crystal & space group & method & mean electron mass [m_e] \\
\hline
C$_7$H$_6$BNO$_3$ & P2$_1$/c & ML-r²SCAN+rVV10 & 5.2 \\